Rough figures, taken from calculations and perturbed at random

| Formula | Space group | System | Theory | Remark | Result |
|---|---|---|---|---|---|
| diamond cubic Si | - | Sb(Si)-Si(i) pair | approximate HSE06 | Sb_Si–Si_i(+1) is lower with its parts further apart | E(+/0) - E_VBM 0.23 eV |
| zinc-blende CdTe | F-43m, cubic | Ag(Cd)-P(Te) pair | approximate HSE06 | the host may rearrange around P_Te(+1) | binding energy (Ag(Cd) (q = 0) + P(Te) (q = +1) + h⁺ ⇌ (Ag(Cd)–P(Te)) (q = +2), positive = bound) 0.82 eV |
| GaSb-I | - | Si(Sb)-V(Sb) pair | approximate HSE06 | Si_Sb–v_Sb can rearrange into a lower defect | E(2+/0) - E_VBM 0.56 eV |
| InGaZnO4 | P2/m | Sn on Ga's site next to W on In's site, an ordered alloy | approximate HSE06 | Sn_Ga–W_In(+2) can rearrange into a lower defect | binding energy (neutral defects, positive = bound) -0.72 eV |
| alpha-Al2O3 | R-3c | Ca on Al's site next to Ga on Al's site | approximate HSE06 | - | binding energy (Ca(Al) (q = +2) + Ga(Al) (q = 0) ⇌ (Ca(Al)–Ga(Al)) (q = +2), positive = bound) -0.27 eV |
| monoclinic ZrO2 | P21/c | Hf on Zr's site next to Mg on Zr's site | approximate HSE06 | - | binding energy (Hf(Zr) (q = 0) + Mg(Zr) (q = 0) ⇌ (Hf(Zr)–Mg(Zr)) (q = 0), positive = bound) -0.06 eV |
| monoclinic HfO2 | P21/c | Y on Hf's site next to interstitial Li | approximate HSE06 | some electrons of Y_Hf–Li_i(-2) may be the host's own | E(0/2-) - E_VBM 5.93 eV |
| 4H-CSi | - | C(Si)-Mg(Si) pair | approximate HSE06 | - | binding energy (neutral defects, positive = bound) 0.33 eV |
| hexagonal zinc oxide ZnO | P63mc, hexagonal | vacancy-mediated S diffusion on the O sublattice, wurtzite, +2 charge state | approximate r2SCAN | - | migration barrier in the (0 0 1) plane 1.67 eV |
| alpha-quartz GeO2 | - | Al(Ge)-Si(Ge) pair | approximate HSE06 | - | E(+/0) - E_VBM 0.77 eV |
| cubic aluminum arsenide AlAs | F-43m, cubic | vacancy-mediated Sb diffusion on the As sublattice, zinc-blende, +1 charge state | approximate r2SCAN | The lowest form's or the saddle's largest moves, in the smaller cell and then in HSE06, add up to over 0.8 Å, so HSE06's value is less sure | migration barrier in all three dimensions 3.37 eV |
| α-OSn | - | F(O)-H(i) pair | approximate HSE06 | - | binding energy (EF at midgap, positive = bound) -0.08 eV |